{"compound": "Cd₄Te₃S", "space_group": "P4̄3m, #215", "method": "ML-r2SCAN+rVV10", "B/G": 3.43}
{"compound": "NdRh2GaGe", "space_group": "I4mm", "method": "ML-r2SCAN meta-GGA", "B/G": 1.93}